Estimated by a model fitted to DFT

| Crystal | Symmetry | Case | Method | Remark | Result |
|---|---|---|---|---|---|
| monoclinic ZrO2 | P21/c | interstitial F next to interstitial Mn | ML-predicted HSE06 | shallow levels aren't counted | (-/2-) defect level above the top of the valence band 4.73 eV |
| diamond-cubic C | Fd-3m | interstitial Be diffusion, 2+ charge state | surrogate r2SCAN | - | migration barrier 1.34 eV |
| alpha-Al2O3 | R-3c | defect pair of a Cl interstitial and an Y atom occupying an Al lattice site (Cl_i–Y_Al) | ML-estimated HSE06 | - | complex binding energy (positive if bound) for (Y_Al–Cl_i)^{•••} formed from Y_Al^{•} + Cl_i^{••} 0.15 eV |
| 4H-SiC | - | defect pair of a Si antisite on the C site and a Cl atom occupying a Si lattice site (SiC–ClSi) | surrogate HSE06 | - | complex binding energy (positive if bound) for EF at midgap 1.83 eV |
| polar orthorhombic HfO2 | Pca21 | defect pair of a Ta atom occupying a Hf lattice site and a Re atom occupying a Hf lattice site (TaHf–ReHf) | surrogate HSE06 | - | complex binding energy (positive if bound) for (Re_Hf–Ta_Hf)′ formed from Re_Hf′ + Ta_Hf^{×} 0.43 eV |
| InGaZnO4 | P2/m | defect pair of a Sr atom occupying an In lattice site and a Na atom occupying a Ga lattice site (SrIn–NaGa), ordered mixed crystal | ML-HSE06 | - | complex binding energy (positive if bound) for neutral pair from neutral constituents 0.61 eV |
| wurtzite AlN | P63mc | defect pair of interstitial N and a Mg atom occupying an Al lattice site (N_i–Mg_Al) | ML-predicted HSE06 | - | complex binding energy (positive if bound) for EF at the VBM 1.68 eV |